Approximate values from a learned model for possibly hypothetical materials (not calculations):

compound	functional	interface energy [J/m^2]
TaNi2Ga/Ga2AsP(110) Schottky contact	ML-r2SCAN	0.94
NbAl3/ZnS(001) Schottky contact	ML-r2SCAN	0.91
CoAl/ZnO(10-10) Schottky contact	ML-r2SCAN	-0.59
Be5Au/Ge(110) Schottky contact	ML-r2SCAN	0.96
Zr2Ni/c-BN(001) Schottky contact	ML-r2SCAN	2.64
ZrSi2/BeTe(001) Schottky contact	ML-r2SCAN	0.23
Mo2B/AlAs(001) Schottky contact	ML-r2SCAN	1.78
PdSn3 on GaSb(001)	ML-r2SCAN	0.45
ScGa2 on β-Ga2O3(100)	ML-r2SCAN	-1.46
LaIr2/Si(110) Schottky contact	ML-r2SCAN	-0.28
ErAs/AlGaSb2(001) Schottky contact	ML-r2SCAN	0.75
ZrGe2/ZnO(0001) Schottky contact	ML-r2SCAN	-2.63